Estimates for ideal, clean interfaces

ML-r2SCAN+rVV10 gives the Fm-3m Cu (100)/Cmcm NiB (010) interface a work of separation of 3 J/m².
ML-r2SCAN+rVV10 gives the P-4m2 InGaAs2 (100) [zincblende (110)]/Fm-3m PbS (100) interface a work of separation of 0.4 J/m².
ML-r2SCAN+rVV10 predicts that the Y (0001)/zircon-structured HfSiO4 (100) interface (remark: this method failed a lab check: a work of adhesion's change between two substrates) has a work of separation of 1.8 J/m².
ML-r2SCAN+rVV10 predicts that the Pm-3m NbIr3 (110)/R-3c LaCuO3 (10-14) interface has a work of separation of 4.3 J/m².
ML-r2SCAN+rVV10 predicts that Pnma HfSi(210) on Pm-3m K3AuO(100) (remark: this method failed a lab check: work of separation) has a work of separation of 0.8 J/m².
ML-r2SCAN+rVV10 predicts that the Pm-3m ScPt (111)/Pm-3m MgAu (111) interface has a work of separation of 3 J/m².
ML-r2SCAN+rVV10 predicts that the Fm-3m YH2 (111)/P-6m2 LiPd (0001) interface has a work of separation of 2.5 J/m².
ML-r2SCAN+rVV10 predicts that the P63/mmc Zr2InN (0001)/I4/mcm Zr2Si (101) interface has a work of separation of 3.1 J/m².
ML-r2SCAN+rVV10 gives the Pb (001)/ZrO2 (111) (baddeleyite type) interface (remark: this method failed a lab check: a work of adhesion's change between two substrates) a work of separation of 0.4 J/m².
ML-r2SCAN+rVV10 gives the Pm-3m Cu3Au (110)/Fm-3m Ir (110) interface a work of separation of 5.1 J/m².
ML-r2SCAN+rVV10 gives the Pa-3 PdSb2 (111)/P6/mmm ZrB2 (10-11) interface a work of separation of 2.8 J/m².
ML-r2SCAN+rVV10 predicts that the Im-3m K (110)/P63mc InN (10-10) interface (remark: this method failed a lab check: work of separation) has a work of separation of 1.1 J/m².
ML-r2SCAN+rVV10 predicts that Fm-3m Li2Te(111) on R-3m CaGa2As2(10-14) has a work of separation of 0.6 J/m².
ML-r2SCAN+rVV10 gives the F-43m CuBr (110)/F-43m InP (100) interface a work of separation of 1.1 J/m².
ML-r2SCAN+rVV10 gives the I4/mmm WSi2 (110)/P21/m Ir4Si5 (001) interface a work of separation of 3.5 J/m².
ML-r2SCAN+rVV10 gives Fm-3m LaH2(111) on P-3m1 TiS2(0001) (remark: this method failed a lab check: work of separation) a work of separation of 2 J/m².